# Machine-learning estimates for materials that may not exist (not simulated directly)

* Sc(0001)/ML WS₂: ML-r2SCAN+rVV10 work of adhesion W_adh for rigid separation 2.00 J/m2
* Ta₂Se/ML MoSSe (S side down): ML-r2SCAN+rVV10 work of adhesion W_adh for rigid separation 0.37 J/m2